Estimated by a model fitted to DFT

strontium(0001) [P6<sub>3</sub>/mmc]/Ti<sub>6</sub>O(0001) [P-31c] interface; estimated r2SCAN+rVV10; work of separation 1.8 J/m²
strontium pyroniobate (010) [Cmc2<sub>1</sub>]/thallium bromide (110) [Pm-3m] interface; estimated r2SCAN+rVV10; work of separation 0.7 J/m²
lithium(110) [Im-3m]/magnesium germanide (110) [Fm-3m] interface; estimated r2SCAN+rVV10 (remark: this method failed a lab check: work of separation); work of separation 1.2 J/m²
platinum silicide (100) [Pnma]/lutetium(10-11) [P6<sub>3</sub>/mmc] interface; estimated r2SCAN+rVV10; work of separation 4.1 J/m²
thorium monotelluride (111) [Pm-3m]/La<sub>4</sub>Ti<sub>3</sub>O<sub>12</sub>(01-12) [R-3] interface; estimated r2SCAN+rVV10 (remark: this method failed a lab check: work of separation); work of separation 2.8 J/m²
titanium nitride (100) [Fm-3m]/Ba<sub>3</sub>SnO(110) [Pm-3m] interface; estimated r2SCAN+rVV10; work of separation 0.6 J/m²
lithium bromide (100) [Fm-3m]/iridium triphosphide (100) [Im-3] interface; estimated r2SCAN+rVV10; work of separation 0.3 J/m²
NbAu<sub>2</sub>(11-20) [P6/mmm]/cobalt aluminide (110) [Pm-3m] interface; estimated r2SCAN+rVV10; work of separation 4.1 J/m²
Co<sub>2</sub>MnGe(110) [Fm-3m]/AlInP<sub>2</sub>(100) [P-4m2] [zincblende (110)] interface; estimated r2SCAN+rVV10 (remark: this method failed a lab check: work of separation); work of separation 2.5 J/m²
iron monoboride (210) [Pnma]/praseodymium oxyiodide (001) [P4/nmm] interface; estimated r2SCAN+rVV10 (remark: this method failed a lab check: work of separation); work of separation 0.4 J/m²
vanadium nitride (100) [Fm-3m]/yttrium disilicide (11-20) [P6/mmm] interface; estimated r2SCAN+rVV10; work of separation 1.2 J/m²
V<sub>3</sub>Ge(110) [Pm-3n]/BaAu<sub>2</sub>O<sub>4</sub>(112) [I4<sub>1</sub>/a] interface; estimated r2SCAN+rVV10 (remark: this method failed a lab check: work of separation); work of separation 6.1 J/m²